A fitted model's guesses (not calculations)

## film of body-centered cubic Ta(110) on cubic PrH<sub>2</sub>(111)
ML-r2SCAN+rVV10 results
remark: this method failed a lab check
work of separation per unit area: 2.39 J m-2